Approximate values from a learned model (not calculations):

Compound; Symmetry; Case; Functional; Result
WRu₂₇Si₂₆; Pm3̄m, no. 221; (111)-oriented surface; ML-DFT (r2SCAN); surface energy per unit area 2.03 J/m²
Zn₃Cd₃N₂F₆; Pm3̄m, no. 221; (210)-oriented surface, from the bulk band edges; ML-hybrid DFT (HSE06); ionization energy 6.12 eV
Cu; Fm3̄m, no. 225; isolated Hf impurity; ML-DFT (r2SCAN); solution energy referenced to the solute's elemental chemical potential 0.60 eV
Y₄Cu₃Se₂Cl₂O₁₂; Pmmn, no. 59; -; ML-DFT (r2SCAN); average electron effective mass 3.9 m_0